Estimated by a model fitted to DFT

Crystal & Theory & Remark & W_sep [J m⁻²] \\
\hline
LuIr2(100) [Fd-3m]/TiCoSb(100) [F-43m] & ML-predicted r2SCAN+rVV10 & this method failed a lab check: work of separation & 3.3 \\